Estimated by a model fitted to DFT

Compound  Space group  Case  Method  Result
monoclinic ZrO2  -  La_Zr-S_O  estimated HSE06 hybrid DFT  complex binding energy (La_Zr′ + S_O′ → (La_Zr–S_O)′′, positive means attraction) 0.31 eV
polar orthorhombic HfO2  Pca21, orthorhombic  In_Hf-Zr_Hf  ML-predicted HSE06 hybrid DFT  complex binding energy (In_Hf× + Zr_Hf× → (In_Hf–Zr_Hf)×, positive means attraction) -0.01 eV
GaN  -  Hf_Ga-V_N  ML-HSE06 hybrid DFT  complex binding energy (p-type limit, EF = Ev, positive means attraction) -1.43 eV
β-Ga2O3  -  Ag_Ga-N_i  surrogate HSE06 hybrid DFT  complex binding energy (EF = Ev + Eg/2, positive means attraction) 1.61 eV